Estimates, from a fitted model

# ML-estimated shear modulus [GPa]; ML-estimated highest optical phonon frequency [THz]; ML-estimated volume per atom V₀ [Å³]
Ni4Sb8.41Sn3.59: 40 6.4 22.7
Fe3 Gd1 Ti3: 51 9.7 16.03
Fe0.99Ca0.01CrO3: 90 20 9.83
In1 Os1: 75 6.5 17.49
Ni0.8In0.2: 60 8.1 12.53
La3 Ni8 P8 Pr1: 68 10 15.63
ditungsten nitride: 150 17 11.91
Cr4Er2Al3Si3: 74 12 15.85
Ca1 Mg1 O6 Ti2: 100 24 10.60
Y6Tl4SnS13: 24 10 25.0
Al1 C1 Mn2 [P63/mmc]: 90 19 11.30
Ba0.92Ni4Sb5.97Sn6.03: 45 6.1 23.2
Cr3 O19 Sn2 Ta3 Yb2: 90 25 11.36
Cu2 Se4 Si1: 16 13 21.5
Al4 Pd3 Tm2: 50 10 17.70
Cr2 N1 O8 Ta1: 71 36 11.27
Eu3 F12 Li1 Ni1: 34 17 12.53
As12 Mn1 O20: 17 26 15.53
Al2 Ge3 Mn3 O12: 80 26 10.37
Cu2 Mn1 O24 P6 Sb2: 37 37 12.71
Ti4.944Si0.708Sn2.124S0.224: 64 13 17.76
MnGa2O3.9Se0.1: 68 21 11.21
In1 La2 Ru9: 48 8.2 17.43
H10Mg3IN: 15 84 12.09
Cr2 O8 Sb1 Ta1: 110 26 10.74
Mn0.27Mg0.73TiO3: 75 22 10.83
PbHoO2Cl: 27 17 18.77
B1 Ca1 Rh1: 45 20 16.66
Ca2.98Mg0.02Fe1.96Al0.04Si3O12: 90 29 10.95
Ge3 O6 W1: 31 27 13.84
Al0.94Ge0.06: 34 9.7 16.92
Ca5Ni16.83Co0.17Ge8: 49 8.5 14.76